Learned estimates of DFT results for real and hypothetical materials (not simulated directly)

compound  symmetry  functional  longitudinal wave speed c_L [km/s]
CrCoY2Si2C  Cm, monoclinic  ML-DFT (r2SCAN)  6.5
Ba2Cr2O5  P21/m  ML-r2SCAN+U  5.4
Ti3H11NO7P2Zn  P-1, triclinic  ML-r2SCAN+rVV10  4.5
Au3Ir4MgLa2  P-4m2, tetragonal  ML-DFT (r2SCAN)  3.8